Learned estimates of DFT results for materials that may not exist.

ML-DFT (r2SCAN) run on Si2Ni5Ge3Sb5 (Pmn21) finished: modulus of rigidity (G) = 59 GPa
ML-r²SCAN with HSE06 band edges run on TbTaO4 (C2/c), W on Ta's site (remark: further charges may be stable; 4f levels left out) finished: charge-state transition level (1+/0) referenced to the VBM = 3.88 eV